compound; space group; system; functional; remark; defect formation energy ΔHD,q (q = -1, EF = EV) [eV]
anti-Ruddlesden–Popper Ca₄Bi₂O; -; Bi-site Sn, under the most favorable growth conditions for the defect; ML-r2SCAN+rVV10 with HSE06 band edges; further charges may be stable; 0.90
CdTe; P63mc; interstitial Te, in the growth that favours it most; ML-r2SCAN+rVV10 with HSE06 band edges; further charges may be stable; 3.52
ScAuSn; F-43m; Sn-site N, under the most favorable growth conditions for the defect; ML-r2SCAN with HSE06 band edges; further charges may be stable; 5.22
Zn2TeO; P-4m2; Al on Zn's site, in the growth that favours it most; ML-r2SCAN+rVV10 with HSE06 band edges; further charges may be stable; 3.29
Ge₄Se₉; Pca2₁; Se-site As, under the most favorable growth conditions for the defect; ML-r2SCAN+rVV10 with HSE06 band edges; further charges may be stable; 2.82
MgGa4Sb4Te; R3m; Te on Sb's site, in the growth that favours it most; ML-r2SCAN+rVV10 with HSE06 band edges; further charges may be stable; 2.46
BeS (beryllium sulfide); P6₃mc; H at an interstitial site, under the most favorable growth conditions for the defect; ML-r2SCAN with HSE06 band edges; further charges may be stable; 5.20
LaSiP₃; P2₁/c; P-site O, under the most favorable growth conditions for the defect; ML-r2SCAN with HSE06 band edges; further charges may be stable; 3.35